LaHfNbO₅ (Pca2₁, #29) by ML-r2SCAN => electronic permittivity 6.24